ML-r2SCAN with HSE06 band edges predicts that interstitial Sn in Li2ZnSnO4 (I-4m2) (in the growth that favours it most) (remark: further charges may be stable) has a defect formation energy E^f for a mid-gap Fermi level of 3.10 eV.
ML-r2SCAN+rVV10 with HSE06 band edges predicts that a vacancy on the Sb sublattice in Sr2Ac2CuSbSe7S4 (No. 62) (growth conditions most conducive to defect formation) (remark: further charges may be stable) has a defect formation energy E^f for a mid-gap Fermi level of 1.32 eV.
an ML model of the study of a defect (r2SCAN+rVV10, against HSE06's band edges, with one trapped carrier's self-interaction removed) gives I on Te's site in MgCd4Te5 (I-4m2) (remark: further charges may be stable) a ΔHf of the defect at EF = E_VBM + Eg/2 in its most favorable growth limit of 0.16 eV.
ML-r2SCAN with HSE06 band edges gives interstitial Sc in In3ScO6 (Cmc21) (in the growth that favours it most) (remark: further charges may be stable) a defect formation energy E^f for a mid-gap Fermi level of -0.30 eV.